Surrogate-model predictions

cubic cesium fluoride (110)/antiferroelectric lead zirconate (100) | ML-estimated r2SCAN+rVV10 | work per unit area to separate the interface into two free surfaces 0.9 J/m^2